At the ML-r²SCAN with hybrid band edges level, Ge₀.₅Nb₀.₅O₁.₉₃N₀.₂₁ on 3C-SiC (remark: a learned potential made the glass; this method failed a lab check) shows a conduction-edge offset (barrier for electrons) of 0.89 eV. At the ML-r2SCAN meta-GGA level, the PtGe₂/AlN(0001̄) interface shows an interface energy E_int of 1.77 J/m².